Rough figures, taken from calculations and perturbed at random

3C-SiC in F-43m, N occupying one C site as a nearest neighbour of substitutional N on the C site by approximate HSE06 → binding energy, neutral complex from neutral partners 0.07 eV
polar orthorhombic HfO2, O interstitial directly beside the O interstitial by approximate HSE06 → transition level above valence band (+2/0) 1.32 eV
α-quartz SiO2 in P3221, As_Si-Mg_Si complex by approximate HSE06 (remark: As_Si–Mg_Si(-3) has rearranged away from the named sites; the host may rearrange around As_Si–Mg_Si(-3); As_Si–Mg_Si(-3) may not be converged) → binding energy at E_F = the conduction band's bottom -1.29 eV